Estimates from a network trained on simulations for known or invented materials:

compound  symmetry  system  theory  remark  result
SiGe(001) with a TiOs overlayer  -  -  ML-r²SCAN with HSE06 band edges  this method failed a lab check  n-type Schottky barrier height 0.5 eV
Li(110) in contact with α-MoB-structured MoB(112)  -  -  ML-r²SCAN+rVV10  this method failed a lab check  work of separation 2.4 J/m²
Y2Sr3P4  C2/c, #15  at a temperature of 300 K  ML-r²SCAN+rVV10  -  isotopically pure lattice thermal conductivity 1.9 W/m-K
amorphous La12P44Te44  -  -  ML-r²SCAN with HSE06's shift  a learned potential made the glass; this method failed a lab check  estimated Tauc gap 0.9 eV
amorphous Zn63Bi13Ga13As11 oxide  -  -  ML-r²SCAN+rVV10  a learned potential made the glass  formation energy E_f -1.6 eV atom⁻¹
Hf  P63/mmc, #194  dilute solid solution of titanium  ML-r²SCAN  -  solution enthalpy referenced to the pure solute element 0.2 eV
La4MgCaO8  R3m, #160  -  ML-r²SCAN  -  estimated band gap 3.8 eV
Zr2Pt9Ag  P4/mmm  (101) surface  ML-r²SCAN  -  ΔE_H* (r2SCAN) -0.8 eV